Formula & Space group & System & Theory & Remark & Result \\
\hline
Li2P3 & C2/m & P migration by the interstitial mechanism, charge: 3, path: the easiest & ML-r2SCAN on a learned potential's paths & - & migration energy barrier 0.57 eV \\
La$_3$CuGa$_2$ & Pnma & - & ML-r2SCAN & - & shear modulus G 19.7 GPa \\
HgCd$_2$Se$_3$ & R-3m & - & ML-G0W0 with spin-orbit coupling & - & estimated band-gap energy 0.68 eV \\
I-4 ZnAl2Se4(100) on Pm-3m KZnF3(100) & - & - & ML-r2SCAN+rVV10 with HSE06 band edges & - & valence-band offset (ZnAl$_2$Se$_4$ minus KZnF$_3$) 0.11 eV \\
Ac(CN$_2$)Cl & P2$_1$/m & (001) surface & ML-r2SCAN & - & ionisation energy 6.13 eV \\
Pr$_2$Tm$_2$W$_5$O$_{21}$ & P4$_1$ & 300 K & ML-r2SCAN & - & monoisotopic lattice thermal conductivity 1.27 W m-1 K-1 \\
TaMn$_2$Ga$_{13}$Ru$_9$Pt$_3$ & Pm & - & ML-r2SCAN & - & shear modulus G 86 GPa \\
TmNiIn & Pnma & - & ML-r2SCAN & - & electron-phonon resistivity at 300 K 36.3 micro-ohm cm \\
Sn(100) deposited on MoSi-terminated A15-type Mo$_3$Si(001) & - & - & ML-r2SCAN+rVV10 & this method failed a lab check & work of interfacial separation per unit area 2.41 J/m^2 \\
Dy2Ga3Sn4Ge & Pmm2 & neutral Sn vacancy, Sn-rich & ML-r2SCAN & - & defect formation enthalpy ΔH$_f$ 0.31 eV \\
TmCu2Ge2 & I4/mmm & - & ML-r2SCAN & - & electron-phonon resistivity at 300 K 13.2 micro-ohm cm \\
MoIr3 on AlGaAs2(001) & - & - & ML-r2SCAN & - & interfacial energy γ 1.26 J/m^2 \\
amorphous germanium-silicon-selenium-sulfur (20 at.% Ge, 13 at.% Si, 49 at.% Se and 18 at.% S) & - & - & ML-r2SCAN+D3 & a learned potential made the glass & estimated gap without tail states 1.95 eV \\
Ir2Ga & Cm & - & ML-r2SCAN & - & B$_0$ 273 GPa \\
RbKTlBr$_3$ & P2$_1$/m & - & ML-HSE06 & - & estimated band-gap energy 4.25 eV \\
BaRh$_2$(P$_2$O$_7$)$_2$ & P-1 & (010) surface, from the bulk band edges & ML-r2SCAN & - & ionisation energy 5.73 eV \\
CsNdMgTe$_3$ & Cmcm & neodymium vacancy (V$_{Nd}$) diffusion, ion charge: 2, path: the easiest & ML-r2SCAN+rVV10 on a learned potential's paths & - & migration energy barrier 1.47 eV \\
amorphous (B$_{0.94}$Al$_{0.06}$)$_2$O$_3$ & - & - & ML-r2SCAN with HSE06's shift & a learned potential made the glass; this method failed a lab check & estimated Tauc optical gap 7.91 eV \\
PdNiSe$_2$ & Pbcn & - & ML-r2SCAN & - & estimated band-gap energy 0.00 eV \\
HfNbB$_2$ & Amm2 & - & ML-r2SCAN & - & bare plasma frequency ω$_{pl}$ 4.91 eV \\
Sc$_3$B$_4$Pt$_4$ & Immm & - & ML-r2SCAN & - & formation enthalpy -0.90 eV atom⁻¹ \\
amorphous Sr-doped SiO$_2$ (20 cation % Sr) & - & - & ML-r2SCAN & a learned potential made the glass & estimated electronic band gap taking tail states into account 4.35 eV \\
Sr2SF2 & I4/mmm & (001) surface & ML-r2SCAN+rVV10 & - & E$_{surf}$ 0.78 J/m^2 \\
feldspar-type SrGa$_2$Si$_2$O$_8$ & - & cobalt substituting for gallium & ML-HSE06 & further charges may be stable & (0/-1) level relative to the valence band maximum 3.03 eV \\